According to ML-r2SCAN, Sr2NpO3 in Immm has an interband ε2 (5 eV) of 1.55.
According to ML-r2SCAN, a (10-16)-oriented CaAl2Ge2 surface in P-3m1 has a tensile surface stress averaged over directions of 0.45 N/m.
At the ML-r2SCAN level, Sb2ZrSe in Cmcm shows a states at the Fermi level of 0.250 per eV per atom.
According to ML-r²SCAN+rVV10, LiSb2S4 in P42/m has a cohesive energy of 3.28 eV/atom.
According to ML-r2SCAN, SbMg2Al2 in I4/mmm has an elastic constant (C12) of 44 GPa.
At the ML-r2SCAN level, Li2CaSiO4 in Pnma (T/K = 300) shows a tunnelling percent of conductivity of 9.0.
At the ML-r²SCAN+U+rVV10 level, MnSn3(PO4)4 in Pm shows a distance to the next valence band of its spin of 0.661 eV.
According to ML-r2SCAN, Tl2Mo2O7 in Fd-3m has an estimated least direct gap of 0.91 eV.
According to ML-r²SCAN+rVV10, Bi(0001) on TiSi2(111) (C54 structure) (remark: this method failed a lab check) has a work of adhesion (at most twice the metal's surface energy) of 0.61 J/m².
At the ML-r2SCAN level, CaRu2HfO6 in R3 shows a hole density of states mass of 9.8 m_e.
According to ML-r²SCAN+rVV10 shifted to the HSE06 gap, Fr3CsMg4I12 in Pnma has a Abbe number of 23.4.
At the ML-r²SCAN+rVV10 level, KSbS2 in C2/c shows a formation energy with spin-orbit coupling of -0.86 eV/atom.
At the ML-r2SCAN level, FeSiB2W5 in P4/mcc shows a vibrational free energy (50 K) of 50.6 meV/atom.
According to ML-r²SCAN+U, Sr3CoNb2O9 in P21 has an electron density of states mass of 1.58 m_e.
According to ML-r²SCAN+rVV10 shifted to the HSE06 gap, C7H8I3As in P21/c has a refractive index at 589 nm of 2.32.
According to ML-r²SCAN+rVV10, RuPd5Si in P4/mmm has a size of the spin polarisation at Fermi level of 0.6 %.
At the ML-r2SCAN level, Cu3Si in Pmmn shows a resistivity times mean free path of 9.5 ×10⁻¹⁶ Ω m².
At the ML-r2SCAN level, Li2La5Zn32Si in Immm shows a states at the Fermi level of 0.307 per eV per atom.
According to ML-r2SCAN, CsRbMnF6 in P3m1 has a hole mass (in the ab plane) of 21.8 m_e.
According to ML-r²SCAN+rVV10, Li2InGaSe4 in P63/m has an estimated least direct gap of 2.33 eV.
According to ML-r2SCAN, NaSrBO3 in P21/c has a mean longitudinal polar phonon of 51.5 meV.
At the ML-r²SCAN+U level, Y2Ti4Ga3NiSb3O24 in P42nm shows a lead of parallel spins over the best other order of -1 meV per magnetic atom.
At the ML-r²SCAN+rVV10 level, BaGd2Te4 in Pnma shows a hydrostatic bulk modulus of 42 GPa.
At the ML-r2SCAN level, Pd4NiBi5 in C2/m shows a cohesive energy with spin-orbit coupling of 3.12 eV/atom.
According to ML-r2SCAN, Sr2MgPd3Sb4 in P-4m2 has a daylight through a 10 nm film of 54.0 %.
According to ML-r2SCAN, HTaO3 in R3c has a total infrared intensity of 11233 km/mol.
According to ML-r2SCAN, Co2Ni2Zn in I4/mmm has a resistivity times mean free path along worst axis of 11.8 ×10⁻¹⁶ Ω m².
According to ML-r2SCAN, Li2MgPdH6 in P4/mmm has an interband ε2 (1 eV) of 3.43.
According to ML-r2SCAN, CoPdRh2S8 in P2/m has a resistivity times mean free path along worst axis of 31.3 ×10⁻¹⁶ Ω m².
According to ML-r²SCAN with HSE06 band edges, a Pt2Ge contact on 6H-SiC (0001) (remark: this method failed a lab check) has a hole barrier of 1.44 eV.
According to ML-r2SCAN, Pd3Ge2Se2 in R-3m has a rms Fermi velocity of 4.19 ×10⁵ m/s.
At the ML-r2SCAN level, Be37Si5P26 in C222 (T/K = 300) shows a lattice thermal conductivity in 100 nm grains of 6.1 W/(m K).